compound & symmetry & system & functional & remark & formation energy ΔE$_f$ with the Fermi level at the center of the bandgap [eV] \\
\hline
orthorhombic Pb$_5$ZnGa$_6$S$_{15}$ & Ama2 & S vacancy, in the growth regime where the defect forms most readily & ML-r2SCAN with HSE06 band edges & further charges may be stable & 1.16 \\